These calculated values have been blurred a little, so none is exact.

With exchange and correlation described by approximate HSE06, the metastable trap level E_t − E_v (-2/-3) for a vacancy of O next to a vacancy of O in wurtzite BeO (P63mc) is about 9.19 eV.
Within the approximate r²SCAN approximation, the upper-bound migration barrier for 2D percolation within the (0 0 1) plane for Co_i migration in InGaZnO4 (indium gallium zinc oxide) (P2/m, #10, ordered crystalline, charge state +2, unpaired electrons: 3) takes the value about 1.0 eV.
What does approximate PBE0 give for the trap level E_t − E_v (+1/0) of As on Si's site next to Ga on Si's site in α-quartz SiO2 (P3221)? about 0.83 eV.
The approximate r2SCAN+rVV10 number for the work of separation of Pd(111) on IrO2(100) (rutile structure) is 2.35 J/m^2.
For the complex binding energy (positive if bound) for neutral pair from neutral constituents of a defect pair of a Si substitutional on B and a Si substitutional on B in hexagonal BN, approximate HSE06 yields about 1.0 eV.
Within approximate HSE06, the complex binding energy (positive if bound) for Sn_Hf^{0} + Sr_Hf^{-2} -> (Sn_Hf–Sr_Hf)^{-2} for a defect pair of a Sn substitutional on Hf and a Sr substitutional on Hf in monoclinic HfO2 (P2_1/c, #14) comes to 0.19 eV.
With approximate HSE06 + spin-orbit coupling, the energy change on segregation from the bulk for an atom of sulfur inserted among 1 Ti, 3 Ge and 2 Si neighbours in a void of the amorphous Ti0.50(Si,Ge)0.50 contact film on Si0.5Ge0.5 (sample no. 3, site no. 1) is about -2.57 eV.
The approximate r²SCAN functional places the band offset CBM(Ge) − CBM(Si) for the Ge-on-Si(001) heterointerface at about 0.4 eV.
The approximate r2SCAN+rVV10 with HSE06 band edges functional places the band offset CBM(CF) − CBM(Mo0.25W0.75S2) for CF on Mo0.25W0.75S2 at 0.02 eV.
For F on O's site next to N on O's site in HfZrO4 (Pc, an ordered alloy), the trap level E_t − E_v (+2/0) at the approximate HSE06 level of theory is about 1.84 eV.
For a defect pair of a Hf substitutional on Al and a Si substitutional on Al in theta-Al2O3, the approximate HSE06 complex binding energy (positive if bound) for neutral pair from neutral constituents is 2.10 eV.
Checked the approximate r²SCAN segregation energy relative to bulk silicon for interstitial Cu at the Si0.5Ge0.5/Si(001) interface (0.84 × 10¹⁴ atoms per square centimeter) (remark: another sort of site lies lower; the alloy is an ordered stand-in) and got 0.01 eV.
System: B_i migration in SrTiO3 (strontium titanium oxide) (I4/mcm, #140, tetragonal, charge state +3); functional: approximate r²SCAN; ΔE_m for 3D migration: about 2.15 eV.
Modelling Sc on Zr's site next to Ta on Zr's site in monoclinic ZrO2 (P21/c) with approximate r²SCAN, one finds that the ΔE relative to the closest pair (lowest found, q = 0, d = 4.56 Å) is 0.4 eV.
